Surrogate-model predictions

{"formula": "P6/mmm AlB2(0001) on Pm-3n Mo3Si(100)", "xc": "ML-estimated r2SCAN+rVV10", "work of separation [J/m^2]": 3.7}